Values estimated by a neural network for real and hypothetical materials (not first-principles results).

We ran ML-r2SCAN+rVV10 on the orthorhombic TiSi (001)/cubic YB6 (111) interface (remark: this method failed a lab check) and found that its work of interfacial separation is 2.1 J m⁻².

We ran ML-r2SCAN+rVV10 with HSE06 band edges on In (101)/orthorhombic perovskite-structured NaTaO3 (001) and found that its electron barrier height is 0.0 eV.

When Cs2BaTa2O7 (#139) is calculated with ML-r²SCAN, the predicted bandgap is 2.6 eV.

We ran ML-r2SCAN+rVV10 on Ag (001)/thortveitite-structured Y2Si2O7 (110) (remark: this method failed a lab check) and found that its work of separation (WoS) is 0.7 J m⁻².

When Cs9Li15InSb9 (P-3m1) is calculated with ML-r2SCAN+rVV10, the electron effective mass m* is 0.5 m₀.

When the (001) surface plane of K2(OH)Br (#11) (from the bulk band edges) is calculated with ML-r²SCAN, the ionisation energy is 5.2 eV.

We ran ML-r2SCAN+rVV10 on MgNi5As4 (#36) and found that its predicted bandgap is 0.0 eV.

When Y3Ni4Se2Si2 (#71) is calculated with ML-r²SCAN, the predicted bandgap is 0.0 eV.

We ran ML-r²SCAN on Cs2CaThO4 (#36) and found that its hole effective mass mp* is 4 m₀.

When a neutral nitrogen monovacancy in K3CeNpTiN6 (#12) (N-rich growth conditions) is calculated with ML-r²SCAN, the defect formation energy is 1.1 eV.

When Ca3ZrAlCu9Sn6 (C2/m) is calculated with ML-r²SCAN, the shear modulus is 43 GPa.

When MgGaAl (#141) is calculated with ML-r²SCAN, the shear modulus is 27 GPa.

We ran ML-r2SCAN with hybrid band edges on amorphous Zr0.8Ta0.2O2.1 on Ge (remark: a learned potential made the glass; this method failed a lab check) and found that its conduction band discontinuity (Zr0.8Ta0.2O2.1 relative to Ge) is 2.0 eV.

When BaxPb1−xZrO3 (x = 0.5)/YLuO3, strained to SrZr0.5Hf0.5O3 (001) is calculated with an ML model of a dielectric-dependent hybrid with spin–orbit coupling (remark: this method failed a lab check), the conduction band offset ΔEc (positive if lower in Ba0.5Pb0.5ZrO3) is 2.1 eV.

When InxGa1−xN (x = 0.125)/AlN, strained to AlN (0001) is calculated with ML-HSE06 with spin–orbit coupling (remark: this method failed a lab check), the conduction band offset ΔEc (positive if lower in In0.125Ga0.875N) is 1.7 eV.

When YH2/β-Ga2O3 (001) is calculated with ML-r2SCAN with HSE06 band edges (remark: this method failed a lab check), the electron barrier height is -0.1 eV.

When 1L MoSi2N4 supported on Sn (100) is calculated with ML-r2SCAN+rVV10, the unrelaxed work of separation W_sep is 0.3 J m⁻².

We ran ML-r2SCAN+rVV10 on C14H14ClN (#2) and found that its electron effective mass m* is 6 m₀.

When crystalline RuW/a-HfO2 is calculated with ML-r²SCAN (remark: a learned potential made the glass; this method failed a lab check), the effective work function of the metal on the dielectric is 4.2 eV.

We ran ML-r²SCAN on Ti3WV3N (#123) and found that its predicted bandgap is 0.0 eV.

We ran ML-r²SCAN on the (211) surface plane of Li2RhAl (#216) and found that its E_vac − EF is 3.5 eV.

When the interface between a-Sm2O3 and InGaAs2 is calculated with ML-r2SCAN with hybrid band edges (remark: a learned potential made the glass; this method failed a lab check; 4f levels left out), the conduction band discontinuity (Sm2O3 relative to InGaAs2) is 2.3 eV.

We ran ML-HSE06 on Ag5BiCl12 (#2) and found that its predicted bandgap is 0.8 eV.

We ran ML-HSE06 on the (10-10) surface plane of Ga2SiN3 (#157) (from the bulk band edges) and found that its ionisation energy is 6.0 eV.